Q: What does ML-r2SCAN+rVV10 with HSE06 band edges give for the wurtzite-type ZnO (101̄0)/W (110) interface?
A: The n-type SBH is -0.18 eV.

Task: estimate the ML-r2SCAN+rVV10 with HSE06 band edges result for the rutile-type SnO₂ (100)/Na (110) interface.
Answer: n-type SBH -0.74 eV